Estimated by a model fitted to DFT

Crystal; Symmetry; System; Method; Remark; Result
4H-SiC; P63mc; Ti on C's site next to vanadium (V, which isn't a vacancy) on Si's site; estimated DFT-HSE06; shallow levels aren't counted; transition level below conduction band (+1/0) 1.76 eV
monoclinic HfO2; P21/c; Se_O-Y_Hf pair; ML-HSE06; shallow levels aren't counted; +7/+5 thermodynamic level below the CBM 5.16 eV